## Sn2MgO5 (Cmcm), point defect P_O
ML-hybrid DFT (HSE06) results
remark: further charges may be stable
charge-state transition level (1-/0) referenced to the VBM: 2.86 eV

## BiCuTe2 (P-3)
ML-r2SCAN+rVV10 results
ΔEf: -0.11 eV per atom

## thallium (0001) deposited on calcium tungstate (001)
ML-r2SCAN+rVV10 results
remark: this method failed a lab check
interface separation energy: 0.33 J/m^2

## Cr4CaSr3As16 (P1)
ML-hybrid DFT (HSE06) results
predicted E_gap: 0.00 eV

## K2TeCl4 (I4/mmm)
ML-hybrid DFT (HSE06) results
predicted E_gap: 2.97 eV

## CrKAs2Se7 (C2)
ML-r2SCAN+rVV10 results
ΔEf: -0.47 eV per atom

## A15 Nb, dilute Mg dopant
ML-DFT (r2SCAN) results
heat of solution with respect to the pure elemental solute: 0.61 eV

## V3Sb on Si(111), with segregated Y
ML-DFT (r2SCAN) results
interfacial energy γ: 0.22 J/m^2